# Values estimated by a neural network for materials that may not exist (not simulated directly)

ML-r2SCAN run on FeMo3V4 [P4/mmm] finished: width of the largest phonon bandgap = 0 cm^-1
ML-r2SCAN run on SnRu4B3 [P63/mmc] finished: width of the largest phonon bandgap = 100 cm^-1
ML-r2SCAN+rVV10 run on Pu2Rb2PBr10Cl8 [Pmn21] finished: width of the largest phonon bandgap = 141 cm^-1
ML-r2SCAN+rVV10 run on LaCl2 [P63/mmc] finished: width of the largest phonon bandgap = 9 cm^-1
ML-r2SCAN run on RuZr2Sb2 [R3m] finished: width of the largest phonon bandgap = 0 cm^-1
ML-r2SCAN+U run on Ca3Cr2O6 [I4/mmm] finished: width of the largest phonon bandgap = 8 cm^-1
ML-r2SCAN run on Hf2CuO5 [P-1] finished: width of the largest phonon bandgap = 6 cm^-1
ML-r2SCAN run on Ga4Al3Mg2Hf3 [P-3m1] finished: width of the largest phonon bandgap = 13 cm^-1
ML-r2SCAN+rVV10 run on P2TeSe6 [R3] finished: width of the largest phonon bandgap = 130 cm^-1
ML-r2SCAN+U run on TiNiSr2O6 [R-3] finished: width of the largest phonon bandgap = 97 cm^-1
ML-r2SCAN run on Au4Cu9Mg3 [C2/m] finished: width of the largest phonon bandgap = 11 cm^-1
ML-r2SCAN run on LiTiO5Sb [P21/c] finished: width of the largest phonon bandgap = 11 cm^-1
ML-r2SCAN+U run on FeBaNiF6 [P42nm] finished: width of the largest phonon bandgap = 10 cm^-1
ML-r2SCAN run on PbNb8Ca7O28 [Fd-3m] finished: width of the largest phonon bandgap = 79 cm^-1
ML-r2SCAN run on TaMg7Ba14K3Se7O46 [Fm-3m] finished: width of the largest phonon bandgap = 54 cm^-1
ML-r2SCAN run on pyrite PtN2 finished: width of the largest phonon bandgap = 233 cm^-1
ML-r2SCAN+rVV10 run on Pb2Cu3O14C2Se2 [Cmc21] finished: width of the largest phonon bandgap = 272 cm^-1
ML-r2SCAN+rVV10 run on Al2Te2Se [Cc] finished: width of the largest phonon bandgap = 82 cm^-1
ML-r2SCAN run on In2Ni [Fm-3m] finished: width of the largest phonon bandgap = 6 cm^-1
ML-r2SCAN+rVV10 run on SnBa2CsSe4Cl [I4/mcm] finished: width of the largest phonon bandgap = 62 cm^-1
ML-r2SCAN run on KNa2RhH6 [P-3m1] finished: width of the largest phonon bandgap = 613 cm^-1
ML-r2SCAN+U run on MoFe14Cd3V6O42 [C2/m] finished: width of the largest phonon bandgap = 52 cm^-1
ML-r2SCAN+rVV10 run on La3Ca3Li3GeO7 [Pnma] finished: width of the largest phonon bandgap = 5 cm^-1
ML-r2SCAN+U run on V4Sc2O9 [P2/c] finished: width of the largest phonon bandgap = 1 cm^-1